Machine-learning estimates, not calculations

cubic Y2O3 (space group Ia-3), C on Y's site next to Sr on Y's site; surrogate HSE06; binding energy (C_{Y} (q = +1) + Sr_{Y} (q = -1) ⇌ (C_{Y}–Sr_{Y}) (q = 0), energy cost of separating the pair): 0.78 eV
ZnTe (space group F-43m), K on Zn's site next to P on Te's site; ML-HSE06; binding energy (K_{Zn} (q = 0) + P_{Te} (q = -1) ⇌ (K_{Zn}–P_{Te}) (q = -1), energy cost of separating the pair): 0.44 eV
cubic indium oxide, zinc-selenium pair (ZnIn–SeO); surrogate HSE06; binding energy (Fermi level at the host's own trapped hole's level, energy cost of separating the pair): 2.83 eV
ceria (CeO2), vacancy-lithium pair (VO–LiCe); ML-estimated HSE06; binding energy (Li_{Ce} (q = -3) + V_{O} (q = +1) ⇌ (Li_{Ce}–V_{O}) (q = -2), energy cost of separating the pair): 1.1 eV
C-type scandium oxide, zinc-magnesium pair (ZnSc–MgSc); ML-estimated HSE06; binding energy (Mg_{Sc} (q = -1) + Zn_{Sc} (q = +1) ⇌ (Mg_{Sc}–Zn_{Sc}) (q = 0), energy cost of separating the pair): 0.66 eV
diamond cubic Si (space group Fd-3m), P on Si's site next to interstitial Fe; ML-predicted HSE06; binding energy (neutral defects, energy cost of separating the pair): 0.01 eV
w-aluminum nitride, iron-bromine pair (FeAl–BrN); ML-HSE06; binding energy (Fermi level at the conduction band minimum, energy cost of separating the pair): 0.93 eV
α-quartz silica (space group P3_221, no. 154), oxygen-lithium pair (O_{i}–Li_{i}); surrogate HSE06; binding energy (Li_{i} (q = +1) + O_{i} (q = -2) ⇌ (Li_{i}–O_{i}) (q = -1), energy cost of separating the pair): 3.05 eV